Compound & Space group & Method & Maximum longitudinal piezoelectric voltage coefficient [mV m/N] \\
\hline
Sr2Pt3O8 & P63mc & ML-r2SCAN+U & 85 \\
orthorhombic Ba$_2$Zn$_3$Hg$_4$Te$_3$Se$_6$ & Imm2, no. 44 & ML-r2SCAN+rVV10 and r2SCAN & 57 \\